# Output of a DFT surrogate for materials that may not exist (not first-principles results)

We ran ML-DFT-HSE06 on Gd₄Pd₃Se₃O₁₈(100) surface (C2/m) (from the bulk band edges) and found that its E_vac − E_VBM is 6.74 eV.

We ran ML-DFT-r2SCAN on C4H6EuN3O7 (P3221) (at 300 K) and found that its lattice thermal conductivity κ_l in the absence of isotopic disorder is 1.23 W m⁻¹ K⁻¹.

When a film of V(110) on Nb₂C(011̄2) is calculated with ML-r2SCAN+rVV10 (remark: this method failed a lab check), the work of separation W_sep is 4.34 J/m^2.

We ran ML-r2SCAN+rVV10 on Zr₂Sc₁₀NbIn₃O₃ (C2) and found that its bulk modulus B_0 is 98 GPa.

When Rh₂Pt₄AgSi₃ (P4̄m2) is calculated with ML-DFT-r2SCAN, the enthalpy of formation is -0.62 eV per atom.

When Cu₂C (Fd3̄m) is calculated with ML-DFT-r2SCAN, the bulk modulus B_0 is 169 GPa.

When ZrMo2 on β-Ga2O3(001) is calculated with ML-DFT-r2SCAN, the interfacial energy is -1.97 J/m^2.

We ran ML-r2SCAN+rVV10 on the (11-26) surface of InSbSe3 (R3m) and found that its surface energy γ is 0.40 J/m^2.

We ran ML-r2SCAN+rVV10 on amorphous Ge20Se52S28 (remark: a learned potential made the glass) and found that its formation energy is -0.11 eV per atom.

When the P6₃/mmc Hf(101̄0)/Pnma BaCO₃(100) contact is calculated with ML-r2SCAN+rVV10 with HSE06 band edges (remark: this method failed a lab check), the electron barrier height is 1.77 eV.

We ran ML-r2SCAN+U and HSE06 on Y2MoO5(O2) (P21) and found that its low-frequency dielectric constant is 12.9.

We ran ML-r2SCAN+rVV10 on non-crystalline tin zinc gallium oxide (Zn/(Sn+Zn+Ga) = 0.2, Ga/(Sn+Zn+Ga) = 0.03) (remark: a learned potential made the glass) and found that its formation energy is -1.72 eV per atom.